Estimates, from a fitted model

For each compound: ML-estimated forbidden gap [electron-volts]; ML-estimated dielectric constant ε_∞
Tb₄CrSbS₉ = 1.3 7.7
Rb₂Si₄O₉ = 7.1 2.5
SnGeS4 = 3.1 5.4
KBaSbS₄ = 2.7 4.5
Mg₅Fe₃S₉F₀.₉₈Cl₀.₀₂ = 1.6 5.5
NdH₂NO₅ = 4.6 3.0
ordered Zn₀.₅Hg₀.₅Te = 0.66 10
Ni(ClO₃)₂ = 4.6 2.9
BaCu₁.₉Tl₀.₁SnS₄ = 2.0 6.3
Tb₄Zr(SeO)₄ = 1.2 6.6
Cs₃Br₉W₂ = 2.1 3.7
RbSmSiSe₄ = 2.6 5.3
KYOs₂O₆ (Pnma, no. 62) = 0.15 9
KYSe2 = 3.3 4.9
Rb₃Sb₀.₁₉Bi₁.₈₁Cl₉ = 2.9 3.5
Li₀.₂Bi₁.₈In₀.₂S₂Se = 0.8 14
Ag₂Se₀.₅₄S₀.₄₆ = 0.54 9
Si₀.₀₈Zr₀.₉₂O₂ = 5.5 4.7
BaBiZnF = 0.56 9
Mg₀.₁Hg₀.₉S = 1.3 7.7
Cs₃TlCl₆ = 3.4 2.8
Ca₀.₈Zn₀.₂BiClO₂ = 3.5 4.0
BaAg₂Se₂ (Pnma, no. 62) = 1.6 7.0
CaSi₀.₀₅Ge₀.₉₅O₃ = 4.7 3.8